Estimated by a model fitted to DFT

{"compound": "monoclinic HfO2", "space_group": "P21/c", "system": "W on Hf's site next to interstitial Li", "method": "ML-hybrid DFT (HSE06)", "remark": "shallow levels aren't counted", "(+/0) CTL above the VBM [eV]": 4.51}
{"compound": "4H-SiC", "space_group": "P63mc", "system": "Al on C's site next to Zn on C's site", "method": "estimated hybrid DFT (HSE06)", "association energy (positive = bound) for Al_C^{•} + Zn_C^{×} → (Al_C-Zn_C)^{•} [eV]": 1.63}
{"compound": "InGaZnO4", "space_group": "P2/m, no. 10", "system": "Si dopant on a Ga site next to an Ag dopant on a Zn site, atomically ordered alloy", "method": "estimated hybrid DFT (HSE06)", "association energy (positive = bound) for EF at the CBM [eV]": 0.53}
{"compound": "beta-Si3N4", "system": "Mn in an interstitial position next to C in an interstitial position", "method": "estimated hybrid DFT (HSE06)", "remark": "shallow levels aren't counted", "(-/2-) CTL above the VBM [eV]": 5.12}
{"compound": "GaP", "system": "Zn dopant on a Ga site next to a Ge dopant on a Ga site", "method": "ML-estimated hybrid DFT (HSE06)", "association energy (positive = bound) for Ge_Ga^{•} + Zn_Ga′ → (Ge_Ga-Zn_Ga)^{×} [eV]": 0.36}
{"compound": "theta-Al2O3", "system": "Sn dopant on an Al site next to a Se dopant on an O site", "method": "ML-estimated hybrid DFT (HSE06)", "association energy (positive = bound) for Se_O^{••} + Sn_Al^{•} → (Se_O-Sn_Al)^{•••} [eV]": -1.09}
{"compound": "CdTe", "space_group": "F-43m", "system": "Ta migration by the interstitial mechanism, zinc-blende, charge +3", "method": "ML-predicted DFT (r2SCAN)", "migration barrier [eV]": 1.34}
{"compound": "β-Ga2O3", "system": "N in an interstitial position next to a Ta dopant on a Ga site", "method": "surrogate hybrid DFT (HSE06)", "remark": "shallow levels aren't counted", "(0/-) CTL below the CBM [eV]": 0.02}
{"compound": "zincblende BAs", "system": "migration of the Sb interstitial, singly negative", "method": "surrogate DFT (r2SCAN)", "migration barrier [eV]": 1.65}
{"compound": "tetragonal SrTiO3", "space_group": "I4/mcm, no. 140", "system": "Nb dopant on a Sr site next to a Ga dopant on an O site", "method": "ML-estimated hybrid DFT (HSE06)", "remark": "shallow levels aren't counted", "(6+/4+) CTL above the VBM [eV]": 2.03}
{"compound": "zinc-blende ZnS", "space_group": "F-43m", "system": "Re on Zn's site next to Y on Zn's site", "method": "surrogate hybrid DFT (HSE06)", "association energy (positive = bound) for EF at the VBM [eV]": -0.64}
{"compound": "orthorhombic NiSi", "system": "vacancy-mediated Fe diffusion on the Si sublattice", "method": "surrogate DFT (r2SCAN)", "migration barrier [eV]": 1.75}
{"compound": "rutile GeO2", "space_group": "P42/mnm, no. 136", "system": "N dopant on an O site next to a Li dopant on a Ge site", "method": "ML-predicted hybrid DFT (HSE06)", "remark": "shallow levels aren't counted", "(4+/2+) CTL below the CBM [eV]": 3.04}
{"compound": "CaF2", "space_group": "Fm-3m, no. 225", "system": "Li in an interstitial position next to a Ca vacancy defect", "method": "ML-estimated hybrid DFT (HSE06)", "remark": "shallow levels aren't counted", "(0/-) CTL below the CBM [eV]": 8.06}
{"compound": "GaSb", "system": "migration of the Mn interstitial, doubly positive", "method": "surrogate DFT (r2SCAN)", "migration barrier [eV]": 0.66}
{"compound": "InP", "space_group": "F-43m", "system": "Ru migration by the interstitial mechanism, zinc-blende, charge +1", "method": "estimated hybrid DFT (HSE06)", "migration barrier [eV]": 0.91}
{"compound": "MgO", "system": "Mg vacancy defect next to a Cd dopant on a Mg site", "method": "estimated hybrid DFT (HSE06)", "remark": "shallow levels aren't counted", "(+/0) CTL above the VBM [eV]": 0.41}
{"compound": "HfZrO4", "space_group": "Pc, no. 7", "system": "Si dopant on a Zr site next to a Mg dopant on a Hf site, atomically ordered alloy", "method": "estimated hybrid DFT (HSE06)", "remark": "shallow levels aren't counted", "(2-/4-) CTL below the CBM [eV]": 0.22}
{"compound": "GaN", "system": "Ga interstitial next to a Re dopant on a Ga site", "method": "ML-predicted hybrid DFT (HSE06)", "remark": "shallow levels aren't counted", "(5+/4+) CTL above the VBM [eV]": 0.18}
{"compound": "rhombohedral LaAlO3", "system": "migration of the Hf interstitial, net charge +4", "method": "ML-hybrid DFT (HSE06)", "migration barrier [eV]": 2.3}
{"compound": "Si", "system": "C in an interstitial position next to a single vacancy", "method": "ML-hybrid DFT (HSE06)", "remark": "shallow levels aren't counted", "(+/0) CTL above the VBM [eV]": 0.27}
{"compound": "quartz (SiO2)", "space_group": "P3221, no. 154", "system": "C in an interstitial position next to a F dopant on an O site", "method": "ML-predicted hybrid DFT (HSE06)", "association energy (positive = bound) for EF at the VBM [eV]": -1.68}
{"compound": "C", "space_group": "Fd-3m, no. 227", "system": "substitutional Pd impurity next to a substitutional Ge impurity", "method": "surrogate hybrid DFT (HSE06)", "association energy (positive = bound) for EF at midgap [eV]": -0.22}
{"compound": "GaAs", "system": "migration of the Si interstitial, singly positive", "method": "ML-predicted DFT (r2SCAN)", "migration barrier [eV]": 0.82}
{"compound": "AlN", "system": "vanadium in an interstitial position next to an Al-on-N antisite defect", "method": "estimated hybrid DFT (HSE06)", "association energy (positive = bound) for neutral defects [eV]": 2.93}
{"compound": "bulk 2H-WSe2", "system": "migration of the In interstitial, triply positive", "method": "surrogate hybrid DFT (HSE06)", "migration barrier [eV]": 1.44}
{"compound": "hafnon (HfSiO4)", "system": "hafnium divacancy", "method": "surrogate hybrid DFT (HSE06)", "association energy (positive = bound) for EF at the CBM [eV]": -2.78}
{"compound": "monoclinic ZrO2", "system": "Mn in an interstitial position next to Cl in an interstitial position", "method": "ML-estimated hybrid DFT (HSE06)", "association energy (positive = bound) for Cl_i′ + Mn_i′ → (Cl_i-Mn_i)′′ [eV]": 0.29}
{"compound": "Ge", "system": "substitutional In impurity next to a substitutional Ag impurity", "method": "surrogate hybrid DFT (HSE06)", "association energy (positive = bound) for EF at the CBM [eV]": 0.06}
{"compound": "rutile TiO2", "system": "migration of the Hf interstitial, doubly positive", "method": "ML-estimated DFT (r2SCAN)", "migration barrier [eV]": 1.85}
{"compound": "bixbyite In2O3", "space_group": "Ia-3, no. 206", "system": "Zr dopant on an In site next to a Fe dopant on an In site", "method": "surrogate hybrid DFT (HSE06)", "association energy (positive = bound) for Fe_In′ + Zr_In^{•} → (Fe_In-Zr_In)^{×} [eV]": 0.51}
{"compound": "2H-WS2", "space_group": "P63/mmc, no. 194", "system": "Co in an interstitial position next to a Sr dopant on a W site", "method": "ML-hybrid DFT (HSE06)", "association energy (positive = bound) for Sr_W′′ + Co_i^{•} → (Sr_W-Co_i)′ [eV]": 1.14}